Machine-learning estimates for materials that may not exist:

- amorphous Al45Ti42Ba13 oxynitride with 10% N: ML-r2SCAN+rVV10 (remark: a learned potential made the glass) density ρ 3.87 g/cc
- amorphous aluminum tellurium oxide (Te/(Al+Te) = 0.18): ML-r2SCAN+rVV10 (remark: a learned potential made the glass) density ρ 3.83 g/cc
- amorphous Ge–As–Se (25 at.% Ge, 23 at.% As and 52 at.% Se): ML-r2SCAN+rVV10 (remark: a learned potential made the glass) density ρ 4.40 g/cc
- amorphous SnSiWOx (Sn:Si:W = 72:17:11): ML-r2SCAN+rVV10 (remark: a learned potential made the glass) density ρ 5.82 g/cc
- amorphous In–Ge–Te–S (17 at.% In, 18 at.% Ge, 44 at.% Te and 21 at.% S): ML-r2SCAN+rVV10 (remark: a learned potential made the glass) density ρ 5.11 g/cc
- amorphous Si-Y-Al-O-N (cation ratio Si:Y:Al = 48:28:24, N/(N+O) = 0.11): ML-r2SCAN+rVV10 (remark: a learned potential made the glass) density ρ 3.48 g/cc
- amorphous aluminum lutetium oxide (Al0.63Lu0.37O1.5): ML-r2SCAN+rVV10 (remark: a learned potential made the glass) density ρ 5.74 g/cc
- amorphous TiHfAlOx (Ti:Hf:Al = 46:31:23): ML-r2SCAN+rVV10 (remark: a learned potential made the glass) density ρ 5.73 g/cc
- amorphous In49Zn47La4 oxide: ML-r2SCAN+rVV10 (remark: a learned potential made the glass) density ρ 6.37 g/cc
- amorphous Bi70Ga30 oxide: ML-r2SCAN+rVV10 (remark: a learned potential made the glass) density ρ 7.60 g/cc
- amorphous Ge–Te–S (26 at.% Ge, 44 at.% Te and 30 at.% S): ML-r2SCAN+rVV10 (remark: a learned potential made the glass) density ρ 4.42 g/cc
- amorphous AlSiSrOx (Al:Si:Sr = 62:33:5): ML-r2SCAN+rVV10 (remark: a learned potential made the glass) density ρ 2.89 g/cc
- amorphous Ge–S (52 at.% Ge and 48 at.% S): ML-r2SCAN+rVV10 (remark: a learned potential made the glass) density ρ 3.73 g/cc
- amorphous Al–Ge–Se (23 at.% Al, 45 at.% Ge and 32 at.% Se): ML-r2SCAN+rVV10 (remark: a learned potential made the glass) density ρ 4.46 g/cc
- amorphous Ta–Mg–Si–Se (16 at.% Ta, 8 at.% Mg, 11 at.% Si and 65 at.% Se): ML-r2SCAN+rVV10 (remark: a learned potential made the glass) density ρ 5.15 g/cc
- amorphous Si-Zr-O-N (cation ratio Si:Zr = 65:35, N/(N+O) = 0.47): ML-r2SCAN+rVV10 (remark: a learned potential made the glass) density ρ 3.81 g/cc
- amorphous Al53Ta47 oxide: ML-r2SCAN+rVV10 (remark: a learned potential made the glass) density ρ 5.85 g/cc
- amorphous Si39B38Co23 oxide: ML-r2SCAN+rVV10 (remark: a learned potential made the glass) density ρ 2.56 g/cc
- amorphous SnZrZnGeOx (Sn:Zr:Zn:Ge = 32:25:26:17): ML-r2SCAN+rVV10 (remark: a learned potential made the glass) density ρ 5.72 g/cc
- amorphous HfTiAlOx (Hf:Ti:Al = 62:35:3): ML-r2SCAN+rVV10 (remark: a learned potential made the glass) density ρ 7.53 g/cc
- amorphous In42Zn28Mg24Ga6 oxide: ML-r2SCAN+rVV10 (remark: a learned potential made the glass) density ρ 5.71 g/cc
- amorphous Sn–Mg–Se (5 at.% Sn, 5 at.% Mg and 90 at.% Se): ML-r2SCAN+rVV10 (remark: a learned potential made the glass) density ρ 4.30 g/cc
- amorphous Sc-Hf-O-N (cation ratio Sc:Hf = 77:23, N/(N+O) = 0.67): ML-r2SCAN+rVV10 (remark: a learned potential made the glass) density ρ 5.46 g/cc
- amorphous aluminum lanthanum hafnium oxide (La/(Al+La+Hf) = 0.12, Hf/(Al+La+Hf) = 0.1): ML-r2SCAN+rVV10 (remark: a learned potential made the glass) density ρ 4.44 g/cc